Values estimated by a neural network for known or invented materials

ML-r²SCAN gives the $\mathrm{V_{O}}^{×}$ defect in triclinic CuO$_{5}$Y$_{3}$ (space group P$\bar{1}$) (O-rich conditions) a ΔE$_{f}$ of 5.15 eV.

ML-r2SCAN0 gives tetragonal Al$_{2}$N$_{2}$O$_{2}$Si (space group P4$_{1}$22) an electronic dielectric constant of 3.53.

ML-r²SCAN gives the orthorhombic BeO$_{3}$Zn$_{2}$ (100) surface (space group Cmc2$_{1}$) a surface energy γ of 1.13 J/m^2.

ML-r²SCAN gives monoclinic Ca$_{3}$Cu$_{2}$Mg$_{3}$O$_{12}$Pd$_{2}$ (space group C2/c) (at T = 300 K) a lattice thermal conductivity κ$_{pure}$ of isotopically pure material of 5.9 W/(m·K).